Surrogate-model predictions (not simulated directly).

| formula | space group | functional | CIELAB lightness L* |
|---|---|---|---|
| Ba₆RhPd₃ intermetallic | Imma | ML-r2SCAN meta-GGA | 71.7 |